# Machine-learning estimates for materials that may not exist

[ML-r²SCAN+rVV10 with HSE06 band edges] LiCl (001) (rock salt type)–Zr (0001) interface: Schottky barrier Φn = 2.83 eV
[ML-HSE06] InGa2Mg6LiTe9 (space group P2/c): estimated band gap = 0.77 eV
[ML-HSE06] SiBiTeO3F3 (space group P-1): estimated band gap = 4.71 eV
[ML-HSE06 + spin-orbit coupling] GaAs0.3125P0.6875/Al0.375Ga0.625As0.625P0.375 on Al0.125Ga0.875P(001) (remark: this method failed a lab check): conduction-band edge of Al0.375Ga0.625As0.625P0.375 above that of GaAs0.3125P0.6875 = -0.22 eV
[ML-r2SCAN] Sc2InSbTa2O10 (space group C2/c): K0 = 82 GPa
[ML-r2SCAN] aluminium trifluoride (AlF3) (space group R-3c), (10-10) face, from the bulk band edges: ionization energy = 11.50 eV
[ML-r2SCAN] NiPdAs (nickel palladium arsenide) (space group P-62m), (11-21) face: energy of hydrogen adsorption with the regularized-restored SCAN (r²SCAN) functional = -0.46 eV
[ML-r2SCAN] BaThTi4Ga8 (space group P-3m1): estimated band gap = 0.00 eV
[ML-r2SCAN] Rh5Ti3Zr6Mg3Y3 (space group Pm): average linear thermal expansion coefficient at 300 K = 9.1 ppm/°C
[ML-r2SCAN] Ca2NH (space group R-3m): hole effective mass mh* = 5.9 m₀
[an ML model of a dielectric-dependent hybrid + spin-orbit coupling] junction between SrSn0.25Ti0.75O3 and AgTaO3 on a (001) AgNbO3 substrate (remark: this method failed a lab check): valence-band edge of SrSn0.25Ti0.75O3 above that of AgTaO3 = -0.55 eV
[ML-r²SCAN+U] Cu4PuCa3Sr10O22 (space group P1): formation enthalpy = -2.52 eV/atom
[ML-r2SCAN] BeTe (110) covered by HfPt3: interfacial energy γ = 1.27 J m⁻²
[ML-RPBE] (110) Si8Cr surface (space group I4/mmm): ΔE_ads(OH) at the RPBE level = -0.63 eV
[ML-r2SCAN] sodium in aluminum at 800 K: intergranular segregation free energy = -0.76 eV
[ML-r²SCAN+rVV10] amorphous Sb45Zn5Te50 (remark: a learned potential made the glass): formation energy = 0.01 eV/atom
[ML-r²SCAN with HSE06 band edges] zinc monoxide (ZnO) (space group F-43m), substitutional Al on the Zn site (remark: further charges may be stable): (+/0) defect level above the top of the valence band = 2.36 eV
[ML-r²SCAN+rVV10] cubic SrTiO3 (110)/tetragonal La2O2Te (101) (remark: this method failed a lab check): work of separation per unit area = 0.74 J m⁻²
[ML-r²SCAN+rVV10 with HSE06 band edges] F-43m ZnS(110) on Pnnm OsSb2(110): valence-band edge of ZnS above that of OsSb2 = -1.04 eV
[ML-r²SCAN+rVV10 with HSE06 band edges] orthorhombic GdAlO3 (100) on a cubic BaSnO3 (110) substrate (remark: 4f levels left out): valence-band edge of GdAlO3 above that of BaSnO3 = 0.12 eV
[ML-r2SCAN] ScH2 on BAs(001): interfacial energy γ = 0.32 J m⁻²
[ML-r²SCAN+rVV10 with HSE06 band edges] I4/mmm NbPd3(001) on Ibam SiS2(100) (remark: this method failed a lab check): Schottky barrier Φn = 1.84 eV
[ML-HSE06] O7H9Br4NTi (space group Aea2): estimated band gap = 3.47 eV
[an ML model of a learned potential] amorphous magnesium silicon titanium oxide (Si/(Mg+Si+Ti) = 0.26, Ti/(Mg+Si+Ti) = 0.18): density = 3.07 g/cm3
[ML-r2SCAN] Mo3Al on amorphous HfO2 (remark: a learned potential made the glass; this method failed a lab check): metal gate effective work function = 3.76 eV
[ML-r²SCAN+rVV10 with HSE06 band edges] 1L ZrSe3 contacted by TaN (110) (remark: this method failed a lab check): Schottky barrier Φn = 0.09 eV
[ML-HSE06 + spin-orbit coupling] Zn0.625Hg0.375Te/Mg0.75Cd0.25S0.1875Se0.125Te0.6875 on Zn0.75Cd0.25Te(001) (remark: this method failed a lab check): valence-band edge of Zn0.625Hg0.375Te above that of Mg0.75Cd0.25S0.1875Se0.125Te0.6875 = 0.84 eV
[ML-HSE06 + spin-orbit coupling] junction between Sn0.15625Ge0.84375 and Ge on a (001) Si0.25Ge0.75 substrate (remark: this method failed a lab check): conduction-band edge of Ge above that of Sn0.15625Ge0.84375 = 0.10 eV
[ML-r²SCAN+rVV10] (101) Be2NOF5 surface (space group P212121): specific surface energy = 0.34 J m⁻²
[an ML model of a dielectric-dependent hybrid + spin-orbit coupling] junction between NaSbO3 and CaTiO3 on a (001) SrTiO3 substrate (remark: this method failed a lab check): conduction-band edge of CaTiO3 above that of NaSbO3 = 1.42 eV
[ML-r2SCAN] Sr-Au-Zn compound SrAu11Zn (space group C2/m): plasma energy = 5.17 eV
[ML-r2SCAN] Sc8C3S4F (space group Pm): estimated band gap = 0.00 eV